Surrogate-model predictions

| Formula | Functional | Remark | Result |
|---|---|---|---|
| film of hexagonal GaN(0001)B on rhombohedral CsICl2(01-12) | ML-predicted r²SCAN+rVV10 | - | interface separation energy 0.8 J m-2 |
| Zr(0001)/HfO2(111) (baddeleyite type) stack | ML-predicted r²SCAN+rVV10 | this method failed a lab check: a work of adhesion's change between two substrates | work of interfacial separation per unit area 2.1 J m-2 |
| film of tetragonal CuAl2(110) on cubic V(100) | ML-predicted r²SCAN+rVV10 | - | interface separation energy 3.9 J m-2 |
| film of rhombohedral AlF3(10-11) on rhombohedral B(10-11) | ML-predicted r²SCAN+rVV10 | - | interface separation energy 2.3 J m-2 |
| Pm-3m NiAl(111) on P42/mnm IrO2(100) | ML-predicted r²SCAN+rVV10 | - | interface separation energy 3.9 J m-2 |
| film of rhombohedral Ti5Al2C3(0001) on cubic Pd13Te3(111) | ML-predicted r²SCAN+rVV10 | - | interface separation energy 4.3 J m-2 |
| film of tetragonal TiAl(110) on hexagonal NbSi2(0001) | ML-predicted r²SCAN+rVV10 | - | interface separation energy 3.6 J m-2 |
| Na(110) on Ta2C(01−12) (anti-CdI2 structure) | ML-predicted r²SCAN+rVV10 | this method has passed no lab check, and failed one on pairs that react | work of interfacial separation per unit area 1.4 J m-2 |
| film of hexagonal Co(0001) on cubic BaSnO3(100) | ML-predicted r²SCAN+rVV10 | this method failed a lab check: work of separation | interface separation energy 1.8 J m-2 |
| film of cubic ThN(100) on HfO2(001) [Pbca] | ML-predicted r²SCAN+rVV10 | this method failed a lab check: work of separation | interface separation energy 2.7 J m-2 |
| film of cubic VRh3(100) on tetragonal BiOI(001) | ML-predicted r²SCAN+rVV10 | this method failed a lab check: work of separation | interface separation energy 1 J m-2 |
| film of orthorhombic Bi2GeO5(100) on cubic Cu3VSe4(100) | ML-predicted r²SCAN+rVV10 | - | interface separation energy 0.6 J m-2 |